## 2L-LuTe3
ML-r2SCAN+rVV10 results
remark: this method failed a lab check
work of adhesion (Wad): 0.391 J m-2

## Sc3Zr7BaN11 [No. 166]
ML-r²SCAN results
predicted band gap: 0.00 eV

## Fm-3m PrN(100)/P63/mmc AgAlO2(11-20) heterojunction
ML-r2SCAN+rVV10 with HSE06 band edges results
remark: 4f levels left out
valence band offset (PrN relative to AgAlO2): 1.63 eV

## In2LaLi2 [No. 139]
ML-r²SCAN results
bulk modulus K: 39.8 GPa

## Hf5Si3 on Si(001), with segregated Zn
ML-r²SCAN results
interfacial energy: 0.98 J m-2

## InAl4AcTe11Se [No. 2], substitutional F on the Te site
ML-r2SCAN+rVV10 with HSE06 band edges results
remark: further charges may be stable
(+1/0) thermodynamic transition level above the valence band edge: 0.86 eV

## CdGeP2 [No. 122], Cd-site vacancy, in the growth that favours it most
ML-r2SCAN with HSE06 band edges results
remark: further charges may be stable
midgap formation energy: 1.54 eV

## Ti3Ir2Pd [P4/mmm]
ML-r²SCAN results
shear modulus μ: 80 GPa

## Fe6Hf6Ca9O22 [No. 193], O vacancy hopping, path: the easiest
ML-r2SCAN on a learned potential's paths results
migration barrier Em: 1.47 eV

## Sc2GeSe [No. 63]
ML-r²SCAN results
shear modulus μ: 55 GPa

## GaFeRh2 [No. 123], (001)-oriented surface
ML-r²SCAN results
work function Φ: 4.15 eV

## a-Be0.5Zr0.5O1.09N0.27/4H-SiC insulator-semiconductor interface
ML-r2SCAN with hybrid band edges results
remark: a learned potential made the glass; this method failed a lab check
conduction-band offset ΔEc (barrier for electrons): 0.25 eV